Rough figures, taken from calculations and perturbed at random

The -2 state of Si_Al bound to a nearest-neighbour Al vacancy in α-Al2O3 was studied in approximate r2SCAN, where its migration barrier (within the (0 0 1) plane) equals 2.93 eV. An Al atom occupying a Si site next to La substituting for Hf in hafnon (HfSiO4) was studied in approximate HSE06 (remark: Al_Si–La_Hf can rearrange into a lower defect), where its binding energy evaluated at mid-gap equals -0.45 eV.